# Learned estimates of DFT results for real and hypothetical materials

When the (110) cubic As2NbAl surface in Fm-3m, cubic is calculated with an ML model of the study of adsorption in HSE06+D4 (starting from r2SCAN's structures), the E_ads(H) from HSE06+D4 is -0.39 eV.

When I-42m Zr3GeO8(101) on Pm-3m BaSnO3(110) is calculated with ML-r2SCAN+rVV10 (remark: this method failed a lab check), the W_sep is 1.97 J/m^2.

We ran ML-r2SCAN on amorphous Al52La26Bi22 oxide (remark: a learned potential made the glass) and found that its static k value is 16.3.

We ran ML-r2SCAN+rVV10 on a dilute solid solution of gallium in rhombohedral yttrium in R-3m, rhombohedral and found that its ΔH_sol (elemental solute reference) is -0.88 eV.

We ran ML-r2SCAN+U on Ce3BiO4Cl4 in Pmm2 and found that its electron effective mass is 2.43 mₑ.

We ran ML-HSE06 on La6MoO12 in I4cm and found that its high-frequency dielectric constant ε_∞ is 4.13.

We ran ML-r2SCAN on the (211) surface of Pb2BiO4 in I4/mmm and found that its E_surf is 0.22 J/m^2.

We ran ML-r2SCAN on amorphous Fe78P12Sr10 (remark: a learned potential made the glass) and found that its ΔE_form is -0.02 eV atom⁻¹.